# Approximate values from a learned model for real and hypothetical materials (not simulated directly)

We ran ML-r2SCAN+rVV10 with HSE06 band edges on Rh (001) deposited on CeO2 (110) and found that its n-type Schottky barrier height is 1.0 eV.

We ran ML-r2SCAN+rVV10 with HSE06 band edges on Sn(100) on La2SiO5(−101) (X1 oxyorthosilicate structure) and found that its n-type Schottky barrier height is 2.8 eV.

We ran ML-r2SCAN+rVV10 with HSE06 band edges on Al3Sc (111) deposited on YF3 (111) and found that its n-type Schottky barrier height is 3.4 eV.

We ran ML-r2SCAN+rVV10 with HSE06 band edges on Re (0001) deposited on layered boron nitride-type BN (0001) and found that its n-type Schottky barrier height is 2.8 eV.